According to ML-r²SCAN+rVV10 shifted to the HSE06 gap, Ca2 S1 Sb2 Sr2 (I4/mmm) has a no(589 nm) of 3.6.